Machine-learning estimates for possibly hypothetical materials

Within ML-DFT-r2SCAN, Se₃₂Ti₁₇ [#12] is found to have an estimated band gap of 0.00 eV.